{"formula": "Ti4VWN6", "sg": "Cm", "xc": "ML-r²SCAN", "cohesive energy Ec [eV atom⁻¹]": 6.6}
{"formula": "CsNa2K3F6", "sg": "C2/m", "xc": "ML-r2SCAN shifted to the HSE06 gap", "estimated blueshift of the absorption onset from the bandgap [eV]": 0.13}
{"formula": "TlCrO₃ (thallium chromium oxide)", "sg": "R3̄, rhombohedral", "case": "(011̄2) face", "xc": "ML-r2SCAN+U", "isotropic surface stress f (tensile positive) [N/m]": 0.9}
{"formula": "Ca4Fe4O11", "sg": "Pnnm", "xc": "ML-r2SCAN+U shifted to the HSE06 gap", "long-wavelength limit of the optical refractive index n∞": 2.9}
{"formula": "Ti4SnGa2N2", "sg": "P3m1", "xc": "ML-r²SCAN", "volume [Å³/atom]": 14}
{"formula": "Mn₉Si₂Pt₃S₆O₂₄", "sg": "R3̄m, rhombohedral", "xc": "ML-r2SCAN+rVV10", "estimated change in the smallest direct energy gap per unit volumetric strain [eV]": 3.4}
{"formula": "Ag₆Ga₄Zn₂BaSe₁₂", "sg": "Fmmm, orthorhombic", "xc": "ML-HSE06", "estimated band gap including spin-orbit coupling [eV]": 1.2}
{"formula": "film of Cu₂Sb on AlGaN₂(0001)", "xc": "ML-r2SCAN with HSE06 band edges", "remark": "this method failed a lab check", "hole barrier height [eV]": 2.7}